ML-r²SCAN+SOC predicts that Mg3Al8Ni3O18 (space group Pnma) has a spin splitting of the conduction band of 0.0 meV.
ML-r²SCAN+SOC predicts that KMg7Si3O12F3 (space group P-1) has a spin splitting of the conduction band of 0.0 meV.
ML-r²SCAN+SOC gives Si4Te3 (space group Pnnm) a spin splitting of the conduction band of 0.0 meV.
ML-r²SCAN+SOC gives CrTiNbO6 (space group P-421m) a spin splitting of the conduction band of 0.0 meV.
ML-r²SCAN+SOC gives NaPaS3 (space group Pm-3m) a spin splitting of the conduction band of 0.0 meV.
ML-r²SCAN+SOC gives Sr6P2NF3 (space group P-6m2) a spin splitting of the conduction band of 0.0 meV.
ML-r²SCAN+SOC predicts that SrCa2Se3 (space group P-3m1) has a spin splitting of the conduction band of 0.0 meV.
ML-r²SCAN+SOC predicts that Sr(NH3)2(BH4)2 (space group Pbcn) has a spin splitting of the conduction band of 0.0 meV.
ML-r²SCAN+SOC predicts that BeMoO3 (space group P2_1/c) has a spin splitting of the conduction band of 0.0 meV.
ML-r²SCAN+SOC gives Mg2GeTa2O8 (space group C2/c) a spin splitting of the conduction band of 0.0 meV.
ML-r²SCAN+SOC gives C6H6KNaO7 (space group P-1) a spin splitting of the conduction band of 0.0 meV.
ML-r²SCAN+SOC gives KBaBr3 (space group R-3) a spin splitting of the conduction band of 0.0 meV.
ML-r²SCAN+SOC gives C6H5CuN4O2I (space group P21/c) a spin splitting of the conduction band of 0.0 meV.
ML-r²SCAN+SOC gives NaGdSeO4 (space group P31c) a spin splitting of the conduction band of 0.1 meV.
ML-r²SCAN+SOC gives Rb(TeO3)2Cl (space group P2_1) a spin splitting of the conduction band of 0.6 meV.
ML-r²SCAN+SOC predicts that Ca2Mg2N3 (space group Pca2_1) has a spin splitting of the conduction band of 0.0 meV.
ML-r²SCAN+SOC predicts that Mg2Ge5N8 (space group Cc) has a spin splitting of the conduction band of 0.0 meV.
ML-r²SCAN+SOC predicts that KYHf2Te2O12 (space group P-3) has a spin splitting of the conduction band of 0.0 meV.
ML-r²SCAN+SOC gives Ca2Ga6P7N3 (space group C2/m) a spin splitting of the conduction band of 0.0 meV.
ML-r²SCAN+SOC gives GaAsSe3 (space group P2_1/m) a spin splitting of the conduction band of 0.0 meV.
ML-r²SCAN+SOC gives Sr16H18ClFO4 (space group P2_1) a spin splitting of the conduction band of 0.1 meV.
ML-r²SCAN+SOC predicts that Co2SnTa2O8 (space group C2/c) has a spin splitting of the conduction band of 0.0 meV.
ML-r²SCAN+SOC gives Hg2SiSe2S2 (space group C2) a spin splitting of the conduction band of 0.0 meV.
ML-r²SCAN+SOC gives C4P2F12 (space group P2_1/c) a spin splitting of the conduction band of 0.0 meV.
ML-r²SCAN+SOC gives Li2AgSbS4 (space group I-4) a spin splitting of the conduction band of 0.0 meV.
ML-r²SCAN+SOC gives GdYIn6O12 (space group Cmmm) a spin splitting of the conduction band of 0.0 meV.
ML-r²SCAN+SOC gives SrPbF4 (space group C2/m) a spin splitting of the conduction band of 0.0 meV.
ML-r²SCAN+SOC predicts that AlCd3Ge3As2P5 (space group P2/c) has a spin splitting of the conduction band of 0.0 meV.
ML-r²SCAN+SOC gives BaSn2O5 (space group Cmmm) a spin splitting of the conduction band of 0.0 meV.
ML-r²SCAN+SOC gives NiSiS3 (space group C2/m) a spin splitting of the conduction band of 0.0 meV.
ML-r²SCAN+SOC predicts that Ba(SCN)2 (space group C2/c) has a spin splitting of the conduction band of 0.0 meV.
ML-r²SCAN+SOC gives CTaO2NF2 (space group I-4) a spin splitting of the conduction band of 5.5 meV.